Properties predicted by machine learning for real and hypothetical materials (not calculations)

Calculations on tetragonal SrPdF₄ (I4/mcm, no. 140) (at 300 K) with ML-r2SCAN meta-GGA yield a phonon frequency below which 90% of the heat is carried of 124 cm⁻¹.

Calculations on orthorhombic Li₂Ca₃Cl₈ (Cmce, no. 64) (at 300 K) with ML-r2SCAN+rVV10 yield a phonon frequency below which 90% of the heat is carried of 116 cm⁻¹.

Calculations on orthorhombic ZnScInTe₃ (Pnma, no. 62) (at 300 K) with ML-r2SCAN+rVV10 yield a phonon frequency below which 90% of the heat is carried of 118 cm⁻¹.

Calculations on MgNb2Cu2S2O6 (Pbcn) (at 300 K) with ML-r2SCAN+U yield a phonon frequency below which 90% of the heat is carried of 209 cm⁻¹.

Calculations on ScSbTe3 (Pnma) (at 300 K) with ML-r2SCAN+rVV10 yield a phonon frequency below which 90% of the heat is carried of 89 cm⁻¹.

With ML-r2SCAN+U, we obtain for HfVO4 (P2/c) (at 300 K) a phonon frequency below which 90% of the heat is carried of 297 cm⁻¹.

With ML-r2SCAN meta-GGA, we obtain for trigonal Ba₃Al₂MoO₉ (P3̄m1, no. 164) (at 300 K) a phonon frequency below which 90% of the heat is carried of 263 cm⁻¹.

Calculations on Cs2MoOCl5 (Cmcm) (at 300 K) with ML-r2SCAN+rVV10 yield a phonon frequency below which 90% of the heat is carried of 83 cm⁻¹.

With ML-r2SCAN meta-GGA, we obtain for orthorhombic MgZnCeO₄ (Imma, no. 74) (at 300 K) a phonon frequency below which 90% of the heat is carried of 174 cm⁻¹.

Calculations on CuGe2VS4 (P-42m) (at 300 K) with ML-r2SCAN meta-GGA yield a phonon frequency below which 90% of the heat is carried of 106 cm⁻¹.

Calculations on hexagonal Ca₂₀Te₁₆SeS₃ (P6₃/m, no. 176) (at 300 K) with ML-r2SCAN+rVV10 yield a phonon frequency below which 90% of the heat is carried of 95 cm⁻¹.

Calculations on rhombohedral ZnTbAsS (R3m, no. 160) (at 300 K) with ML-r2SCAN meta-GGA yield a phonon frequency below which 90% of the heat is carried of 99 cm⁻¹.